Machine-learning estimates for real and hypothetical materials.

ML-r²SCAN gives Y4Pd12Si (Im-3m) a vl of 4.53 km s⁻¹.